Machine-learning estimates, not calculations

We ran surrogate HSE06 on a Nb_In substitution next to substitutional Si on the O sublattice in bixbyite In2O3 and found that its binding energy (positive if they attract) (Nb_In(+2) + Si_O(+6) → Nb_In–Si_O(+8)) is -2.69 eV. We ran surrogate HSE06 on the P_O-S_O complex in alpha-Al2O3 (R-3c) and found that its binding energy of the 0 complex is 0.6 eV. When the F-on-N substitution immediately neighbouring W occupying one Si site in orthorhombic Si2N2O is calculated with ML-HSE06, the binding energy (attraction positive) for F_N(+2) + W_Si(0) → F_N–W_Si(+2) is 1.03 eV. When interstitial beryllium beside germanium replacing a carbon atom in 4H-SiC (P63mc) is calculated with ML-estimated HSE06, the binding energy of the neutral pair is 0.31 eV. When As replacing a Ge atom next to a Na interstitial in germanium is calculated with ML-estimated HSE06, the binding energy (positive if they attract) (Fermi level at mid-gap) is -0.32 eV. We ran ML-estimated HSE06 on titanium replacing a gallium atom paired with a Co_i interstitial in β-Ga2O3 and found that its binding energy when E_F lies at the conduction band's bottom is 0 eV. When a defect pair of an interstitial vanadium atom and a substitutional N dopant in c-Si is calculated with ML-DFT-HSE06, the binding energy (positive if they attract) (N_Si(-1) + vanadium_i(+1) → N_Si–vanadium_i(0)) is 2.27 eV. When the nearest-neighbour pair of C at a site normally held by Si and the Be-on-Si substitution in α-quartz SiO2 (P3221) is calculated with ML-predicted HSE06, the neutral complex dissociation energy is 1.17 eV. When substitutional indium on the zinc sublattice beside fluorine substituting for tellurium in ZnTe (F-43m) is calculated with estimated HSE06, the binding energy (positive if they attract) (F_Te(+1) + In_Zn(+1) → F_Te–In_Zn(+2)) is -0.09 eV. When Sc at a site normally held by Ce and C occupying one Ce site side by side in fluorite CeO2 is calculated with ML-HSE06, the binding energy for C_Ce(+1) + Sc_Ce(-1) → C_Ce–Sc_Ce(0) is 0.79 eV. We ran ML-estimated HSE06 on Ba on Al's site next to N on O's site in rhombohedral perovskite LaAlO3 and found that its binding energy when E_F lies at mid-gap is -0.45 eV. We ran surrogate HSE06 on a vacancy on the Zr site beside Sc in place of one Zr atom in baddeleyite (ZrO2) and found that its binding energy when E_F lies at mid-gap is -0.57 eV. We ran ML-HSE06 on the Na_La substitutional defect next to the Se_O substitutional defect in hexagonal La2O3 and found that its binding energy of the pair in charge state 0 is 1.5 eV. We ran ML-estimated HSE06 on a nearest-neighbor pair of In substituting for Ga and a Cl atom occupying a N site in hexagonal GaN and found that its binding energy when E_F lies at mid-gap is -0.05 eV. We ran estimated HSE06 on substitutional N on the O site adjacent to substitutional Te on the O site in m-HfO2 and found that its binding energy evaluated at the conduction band's bottom is 0.03 eV. We ran ML-predicted HSE06 on As at a N site next to Mn replacing an Al atom in wurtzite AlN and found that its binding energy of the complex formed via As_N(0) + Mn_Al(-1) → As_N–Mn_Al(-1) is 0.32 eV.